Surrogate-model predictions

Calculations on La on Hf's site next to Mn on Hf's site in monoclinic HfO2 with ML-predicted HSE06 yield a charge-conserving binding energy for La_Hf(-1) + Mn_Hf(+1) → La_Hf–Mn_Hf(0) of 0.69 eV. Calculations on a vacancy on the C sublattice directly beside substitutional P on the Si site in 4H-SiC [P63mc] with ML-estimated HSE06 yield a binding energy of the +3 complex of -0.62 eV. Calculations on Fe_Zr bound to a nearest-neighbour Zr vacancy in charge state 0 in monoclinic ZrO2 with surrogate HSE06 yield a migration energy of 3.02 eV. With ML-estimated HSE06, we obtain for As on O's site next to Se on O's site in rock-salt MgO (remark: shallow levels aren't counted) a transition level above valence band (+4/+3) of 0.33 eV. With estimated HSE06, we obtain for I_O–V_O pair in charge state +1 in Al2O3 [C2/m] (θ-phase) a kinetic barrier to long-range diffusion of 4.4 eV. With estimated DFT-HSE06, we obtain for a pair made of a vanadium interstitial and a substitutional Sb dopant in C [Fd-3m, #227] a binding energy (positive if they attract) (Sb_C(+1) + vanadium_i(+2) → Sb_C–vanadium_i(+3)) of -1.37 eV. With ML-HSE06, we obtain for the Ar interstitial, q = 0 in CdTe (zinc-blende) an energy barrier for diffusion (excluding formation) of 0.79 eV. Calculations on the C_Ge-Sb_Ge complex in germanium with ML-predicted HSE06 yield a binding energy of the +1 complex of -0.05 eV. With ML-predicted HSE06, we obtain for Li replacing a Ga atom next to a Sc atom occupying a Ga site in In0.5Ga0.5As, with In and Ga in alternate (001) planes (the real alloy is mostly random) an energy gain upon Li_Ga(-1) + Sc_Ga(0) → Li_Ga–Sc_Ga(-1) of 0.04 eV. Calculations on Na at a site normally held by Hf next to Cd substituting for Hf in HfSiO4 [I41/amd] with ML-predicted HSE06 yield a pair binding energy at total charge 0 of 0.69 eV. Calculations on a calcium atom occupying an yttrium site paired with a Ga_Y substitution in bixbyite Y2O3 with estimated HSE06 yield a binding energy (attraction positive) for Ca_Y(-1) + Ga_Y(-2) → Ca_Y–Ga_Y(-3) of -0.38 eV. Calculations on Al on Zr's site next to interstitial F in HfZrO4 [Pc] (an ordered alloy) with estimated HSE06 yield a binding energy (positive if they attract) (between neutral defects) of 1.46 eV. Calculations on W occupying one Sc site paired with a single Cu interstitial at nearest-neighbour distance in cubic Sc2O3 [Ia-3] with ML-HSE06 yield a stabilization energy of the pair in W_Sc(0) + Cu_i(0) → W_Sc–Cu_i(0) of 1.24 eV. With ML-predicted HSE06, we obtain for Mg on Ge's site next to N on O's site in α-quartz GeO2 [P3121] a fixed-charge binding energy (q = -3) of -1.98 eV. Calculations on Ca on Sn's site next to N on O's site in rutile SnO2 [P42/mnm] with ML-predicted HSE06 yield a binding energy (positive if they attract) (Ca_Sn(-1) + N_O(+2) → Ca_Sn–N_O(+1)) of 3.29 eV. With estimated HSE06, we obtain for a nearest-neighbor pair of Sn substituting for Si and Be on the Si site in α-quartz SiO2 [P3221] (remark: shallow levels aren't counted) a +1/0 level, VBM-referenced of 0.2 eV. With surrogate r2SCAN, we obtain for La(i) in the +3 charge state in fluorite CaF2 an activation energy for migration of 2.85 eV. Calculations on interstitial Li as a nearest neighbour of S occupying one Si site in Si-I with estimated HSE06 (remark: shallow levels aren't counted) yield a position of the +1/0 level above the VBM of 1.05 eV. Calculations on Sc substituting for Al beside substitutional Mn on the Al sublattice in wurtzite AlN with ML-estimated HSE06 yield a binding energy (attraction positive) for Mn_Al(-1) + Sc_Al(0) → Mn_Al–Sc_Al(-1) of 0.07 eV. Calculations on the K_Ga-Mg_Ga pair in zinc-blende GaP with ML-estimated HSE06 (remark: shallow levels aren't counted) yield a ε(0/-1) above the valence band maximum of 0.25 eV. With estimated HSE06, we obtain for the 1NN complex of a single S atom replacing O with substitutional P on the Zn site in crystalline InGaZnO4, with Ga and Zn ordered in rows a binding energy (positive if they attract) (between neutral defects) of 0.22 eV. Calculations on a nearest-neighbor pair of a Ga vacancy and Na at a Ga site in wurtzite GaN with surrogate HSE06 yield a binding energy (positive if they attract) (Na_Ga(-1) + v_Ga(+1) → Na_Ga–v_Ga(0)) of 2.34 eV. Calculations on the nearest-neighbour pair of the V_Si defect and a single As atom replacing Si in zircon-type ZrSiO4 with surrogate HSE06 yield a binding energy of the -3 complex of 1.1 eV. With surrogate HSE06, we obtain for migration of interstitial phosphorus in Cu2O [Pn-3m] (cuprite, charge -1) a diffusion barrier of 0.93 eV. Calculations on a complex of substitutional Mo on the Ga sublattice and P at an O site in beta-Ga2O3 [C2/m] with estimated HSE06 (remark: shallow levels aren't counted) yield a ε(+7/+5) above the valence band maximum of 0.88 eV. With surrogate r2SCAN, we obtain for the interstitial Cr atom, q = +1 in TiO2 (rutile) a hopping barrier for long-range diffusion of 1.24 eV. With ML-estimated HSE06, we obtain for an extra Li atom between lattice sites in the first coordination shell of substitutional N on the S site in 2H-WS2 a neutral-state association energy of 2.2 eV. Calculations on interstitial Te [0] in β-Si3N4 with estimated r2SCAN yield a diffusion barrier of 0.23 eV. With ML-HSE06, we obtain for La on In's site next to Zr on In's site in c-In2O3 (remark: shallow levels aren't counted) a transition level above valence band (+2/+1) of 0.13 eV. Calculations on the W_Mo-F_i complex in bulk 2H-MoS2 with ML-HSE06 yield a binding energy (positive if they attract) (Fermi level at mid-gap) of -0.1 eV. Calculations on Sb_int carrying total charge +3 in Y3Al5O12 [Ia-3d] (garnet) with surrogate HSE06 yield a migration energy of 1.37 eV. With ML-HSE06, we obtain for Sn occupying one La site as a nearest neighbour of interstitial K in A-type La2O3 a binding energy for all-neutral constituents of 2.69 eV.